Values estimated by a neural network for real and hypothetical materials.

When LaP3N6 (#205) is calculated with ML-r2SCAN, the hole mass is 1.69 m0.